Surrogate-model predictions (not calculations)

When Li3Co4CuSn16 (space group I4/mcm) is calculated with ML-r2SCAN meta-GGA, the stiffness matrix element C11 is 134 GPa.